Rough figures, taken from calculations and perturbed at random

Compound & Case & Functional & Remark & Thermodynamic +2/+1 level above the valence band [eV] \\
\hline
polar orthorhombic HfO2 & interstitial O with substitutional F on the O site as its nearest neighbour & approximate HSE06 & the host may rearrange around F_O–O_i(+2); the host may rearrange around F_O–O_i(+1) & 0.31 \\